Machine-learning estimates, not calculations

orthorhombic LiC(011)/orthorhombic Ca2SnO4(010) stack by ML-predicted r2SCAN+rVV10 => work of interfacial separation 1.47 J m-2
monoclinic Zn2V2O7(111)/orthorhombic Sb2S3(101) stack by ML-predicted r2SCAN+rVV10 => work of interfacial separation 0.35 J m-2
cubic AcH2(110)/fcc Au(110) stack by ML-predicted r2SCAN+rVV10 => work of interfacial separation 2.24 J m-2
monoclinic CuAl(10-1)/rhombohedral MgCN2(01-12) stack by ML-predicted r2SCAN+rVV10 (remark: this method failed a lab check: work of separation) => work of interfacial separation 0.76 J m-2
Cmcm YSi(111) on Fm-3m ZrN(100) by ML-predicted r2SCAN+rVV10 => work of interfacial separation 1.45 J m-2
fcc Al(100)/hexagonal PdTe(0001) stack by ML-predicted r2SCAN+rVV10 => work of interfacial separation 2.99 J m-2
CsCl-type NdHg(100)/hexagonal VB2(10-11) stack by ML-predicted r2SCAN+rVV10 => work of interfacial separation 2.88 J m-2
Fd-3m LaMg2(100) on Fm-3m TiN(100) by ML-predicted r2SCAN+rVV10 => work of interfacial separation 1.82 J m-2